Estimated by a model fitted to DFT

Q: What does estimated r2SCAN+rVV10 give for the Ir(111)/rock salt-type TiC(001) interface (remark: this method has passed no lab check, and failed one on pairs that react)?
A: The work of separation is 3.47 J/m².

Q: What does estimated r2SCAN+rVV10 give for the Ba(110)/anti-anatase-type Mo2N(101) interface (remark: this method has passed no lab check, and failed one on pairs that react)?
A: The work of separation is 2.37 J/m².

Task: estimate the estimated r2SCAN+rVV10 result for a NbRh3(110) (Pm-3m)/PtAl(110) (P213) junction.
Answer: work of separation 4.25 J/m²

Q: What does estimated r2SCAN+rVV10 give for a PdCu3(110) (Pm-3m)/Pt2B(10-10) (P63/mmc) junction?
A: The work of separation is 3.14 J/m².

Q: What does estimated r2SCAN+rVV10 give for P-1 HfZrO4(101) [baddeleyite (-101)] on R-3c AlF3(11-20)?
A: The work of separation is 2.04 J/m².

Task: estimate the estimated r2SCAN+rVV10 result for a HfB2(0001) (P6/mmm)/SiC2N4(111) (Pn-3m) junction (remark: this method failed a lab check: work of separation).
Answer: work of separation 2.44 J/m²

Q: What does estimated r2SCAN+rVV10 give for a Cu3Sn(021) (Pmmn)/Nb2GaC(0001) (P63/mmc) junction?
A: The work of separation is 3.77 J/m².

Q: What does estimated r2SCAN+rVV10 give for a Zr2InN(0001) (P63/mmc)/YTaO4(001) (P2/c) junction (remark: this method failed a lab check: work of separation)?
A: The work of separation is 2.23 J/m².

Q: What does estimated r2SCAN+rVV10 give for a TiAl3(101) (I4/mmm)/PtGe2(101) (Pnnm) junction?
A: The work of separation is 2.94 J/m².

Q: What does estimated r2SCAN+rVV10 give for a Ni3Si(100) (Pm-3m)/NdCd(100) (Pm-3m) junction?
A: The work of separation is 3.66 J/m².

Q: What does estimated r2SCAN+rVV10 give for a ZrW2(111) (Fd-3m)/SrSi6N8(010) (Imm2) junction (remark: this method failed a lab check: work of separation)?
A: The work of separation is 3.33 J/m².

Task: estimate the estimated r2SCAN+rVV10 result for a NbAs(103) (I41md)/Hf2Si(101) (I4/mcm) junction.
Answer: work of separation 2.59 J/m²

Task: estimate the estimated r2SCAN+rVV10 result for Cmcm NbB(010) on Immm V3B4(110).
Answer: work of separation 4.58 J/m²

Task: estimate the estimated r2SCAN+rVV10 result for the Be(0001)/cubic perovskite-type SrVO3(110) interface (remark: this method has passed no lab check, and failed one on pairs that react).
Answer: work of separation 1.78 J/m²

Q: What does estimated r2SCAN+rVV10 give for a TiRe(100) (Pm-3m)/GaP(110) (F-43m) junction (remark: this method failed a lab check: work of separation)?
A: The work of separation is 3.43 J/m².

Task: estimate the estimated r2SCAN+rVV10 result for an InSe(0001) (R3m)/MgI2(0001) (P-3m1) junction.
Answer: work of separation 0.22 J/m²

Task: estimate the estimated r2SCAN+rVV10 result for the K(110)/β-NaFeO2-type LiGaO2(010) interface (remark: this method failed a lab check: a work of adhesion's change between two substrates).
Answer: work of separation 0.72 J/m²

Task: estimate the estimated r2SCAN+rVV10 result for P63/mmc Ho(0001) on P63/mmc Ti2GaC(0001).
Answer: work of separation 3.27 J/m²

Q: What does estimated r2SCAN+rVV10 give for a Fe3Al2Si4(010) (Cmcm)/PdAs2(110) (Pa-3) junction?
A: The work of separation is 2.51 J/m².

Q: What does estimated r2SCAN+rVV10 give for a HfRu(100) (Pm-3m)/YIr2(111) (Fd-3m) junction?
A: The work of separation is 4.13 J/m².

Task: estimate the estimated r2SCAN+rVV10 result for P4132 Ta3Al2C(110) on Fm-3m SrCl2(110) (remark: this method failed a lab check: work of separation).
Answer: work of separation 0.9 J/m²

Task: estimate the estimated r2SCAN+rVV10 result for a SnF4(001) (I4/mmm)/CdSiAs2(101) (I-42d) junction.
Answer: work of separation 0.36 J/m²

Task: estimate the estimated r2SCAN+rVV10 result for P6/mmm CoSn(10-10) on Im-3m Cr(110).
Answer: work of separation 3.36 J/m²

Task: estimate the estimated r2SCAN+rVV10 result for Amm2 BaTiO3(010) on Pm-3m KMgF3(100).
Answer: work of separation 0.87 J/m²